According to ML-r2SCAN+U, ZnNi3O4 (P4/mmm) has a mean electron mass of 0.3 electron masses.
At the ML-r2SCAN level, PrRhO3 (P-3m1) shows a mean electron mass of 1.7 electron masses.
According to ML-r2SCAN+rVV10, (H3O)2SO4·6H2O (Cc) has a mean electron mass of 0.6 electron masses.
According to ML-r2SCAN+rVV10, Cs5IF4 (C2/m) has a mean electron mass of 0.4 electron masses.
At the ML-r2SCAN+rVV10 level, SrMn2Zn6P6 (P-3m1) shows a mean electron mass of 0.5 electron masses.
According to ML-r2SCAN+rVV10, C14H15N3O3 (P-1) has a mean electron mass of 7 electron masses.
At the ML-r2SCAN level, LiHgScBr6 (P321) shows a mean electron mass of 1.0 electron masses.
According to ML-r2SCAN, RaCuV2O7 (P21/c) has a mean electron mass of 19 electron masses.